To the reader: each result here is what a machine-learned model estimates the named functional would give, not a calculation or measurement. Some random noise has been added.

Note on one Zr atom in an interstitial position placed at the Pb-on-SiGe(001) interface (remark: an idealized interface): dopant segregation energy (best interface site relative to the semiconductor interior, negative if the interface is preferred) with surrogate r2SCAN is -1.3 eV.
Q: What is the surrogate HSE06 pairing energy (isolated neutral defects minus neutral pair, positive if bound) for a single Ta interstitial immediately neighbouring Pt substituting for Si in SiGe, ordered as zinc blende (the real alloy is random)? A: 1.9 eV.
With exchange and correlation described by surrogate r2SCAN+rVV10, the separation energy per unit area (after relaxation, impurity kept on the side that minimizes the energy) for the CuAu(101)/HfO2(101) (tetragonal zirconia structure) interface after the addition of 4.5 atoms/nm² of O (remark: this method failed a lab check: a work of adhesion's change between two substrates) is 1.26 J/m2.
In surrogate HSE06, the pair binding energy associated with the Ta_i defect and C substituting for Ge on neighbouring sites in Ge (remark: all defects neutral) is about 1.8 eV.
For the Hf-on-Si substitution adjacent to the Pt_i defect in SiGe, ordered as zinc blende (the real alloy is random), the binding energy (energy released when two neutral defects form a neutral pair) at the surrogate HSE06 level of theory is 1.7 eV.
Entry for the Zr(0001)/Sc2O3(110) (bixbyite structure) stack with a sheet density of 1.2e15 S atoms per cm² between the layers (remark: not checked against measurements): surrogate r2SCAN relaxed separation work (lower of the values for leaving the impurity on the film or on the substrate) = about 0.5 J/m².
Surrogate r2SCAN predicts the minimum segregation energy (interface minus semiconductor interior, at the most favourable site) for C at a site normally held by Ge at the buried interface of IrGe-covered Ge(110) (remark: an idealized interface) to be about -0.48 eV.
For a system consisting of the 1NN complex of one Mo atom in an interstitial position with a vacant Ge site in Ge (Fd-3m), the surrogate HSE06 defect-pair binding energy (all species neutral, positive for attraction) is 2.7 eV.
